Estimated by a model fitted to DFT

| Compound | Method | Remark | Work of separation [J m⁻²] |
|---|---|---|---|
| LaGa2(10-12) deposited on BaHfN2(001) | ML-predicted r²SCAN+rVV10 | this method failed a lab check: work of separation | 1.3 |
| TiSi2(010) [Fddd] deposited on AlAsO4(0001) | ML-predicted r²SCAN+rVV10 | this method failed a lab check: work of separation | 1.37 |
| LaTe(100) deposited on TiGa3(112) | ML-predicted r²SCAN+rVV10 | - | 1.34 |
| In(101) deposited on Y5Ge3(0001) | ML-predicted r²SCAN+rVV10 | - | 2.18 |
| Hf3Te2(001) deposited on LaOBr(001) | ML-predicted r²SCAN+rVV10 | this method failed a lab check: work of separation | 0.23 |
| NiSb2(010) deposited on ZnAs2(100) | ML-predicted r²SCAN+rVV10 | this method failed a lab check: work of separation | 0.66 |
| monoclinic Ga2O3(100) deposited on SrH2(001) | ML-predicted r²SCAN+rVV10 | - | 0.94 |
| Pm-3m NbIr3(110) on Fd-3m ZrW2(110) | ML-predicted r²SCAN+rVV10 | - | 6.87 |
| MoO3(100) deposited on Li3N(10-10) | ML-predicted r²SCAN+rVV10 | - | 1.53 |
| PbSb2O6(10-11) deposited on CdCl2(0001) | ML-predicted r²SCAN+rVV10 | - | 0.24 |
| Pm-3n W(100) on Pm-3m RuAl(111) | ML-predicted r²SCAN+rVV10 | - | 5.89 |
| RhSi(110) deposited on Pd(111) | ML-predicted r²SCAN+rVV10 | - | 3.87 |
| I-42d ZnCN2(100) on I4mm Pb2ZrTiO6(100) [perovskite (110)] | ML-predicted r²SCAN+rVV10 | - | 1.03 |
| Fm-3m CoSi2(110) on Pm-3m LaZn(111) | ML-predicted r²SCAN+rVV10 | - | 2.72 |
| P4/mmm CuAu(001) on P63/mcm Ti5Si3(10-10) | ML-predicted r²SCAN+rVV10 | - | 4.06 |
| Fm-3m LaSe(100) on P4/nmm PaAs2(001) | ML-predicted r²SCAN+rVV10 | - | 1.17 |
| F-43m ZnS(111)A on P-3m1 Nd2O2S(0001) | ML-predicted r²SCAN+rVV10 | - | 1.1 |
| PtSn(10-10) deposited on MoGe2(001) | ML-predicted r²SCAN+rVV10 | - | 2 |
| MoSi2(001) deposited on NdSb(100) | ML-predicted r²SCAN+rVV10 | - | 1.81 |
| RuB2(001) deposited on LaTe(100) | ML-predicted r²SCAN+rVV10 | - | 2.87 |
| Ni2Ge(001) deposited on Li(110) | ML-predicted r²SCAN+rVV10 | - | 2.44 |
| TaGe2(0001) deposited on BaCu2Se2(101) | ML-predicted r²SCAN+rVV10 | this method failed a lab check: work of separation | 1.52 |
| Mg2V2O7(001) deposited on Li3Sb(100) | ML-predicted r²SCAN+rVV10 | - | 1.02 |
| Fm-3m Ag(111) on P213 RhSi(111) | ML-predicted r²SCAN+rVV10 | - | 2.36 |
| P-31m InSiTe3(0001) on R-3m KErS2(0001) | ML-predicted r²SCAN+rVV10 | - | 0.3 |
| Mo3Te4(01-12) deposited on Ac(111) | ML-predicted r²SCAN+rVV10 | - | 1.65 |
| Pm-3n V3Sn(100) on P6/mmm ThNi2(0001) | ML-predicted r²SCAN+rVV10 | - | 4.43 |
| P-6m2 WC(10-10) on F-43m GaSb(100) | ML-predicted r²SCAN+rVV10 | this method failed a lab check: work of separation | 1.71 |
| β-W(110) deposited on LiB3O5(100) | ML-predicted r²SCAN+rVV10 | this method failed a lab check: work of separation | 1.33 |
| MnIr(110) deposited on Cu2GeSe3(010) | ML-predicted r²SCAN+rVV10 | this method failed a lab check: work of separation | 2.51 |
| TbZn(110) deposited on SrGeTeO6(0001) | ML-predicted r²SCAN+rVV10 | this method failed a lab check: work of separation | 2.05 |
| TlInSe2(110) deposited on SrMg2Sb2(0001) | ML-predicted r²SCAN+rVV10 | - | 0.68 |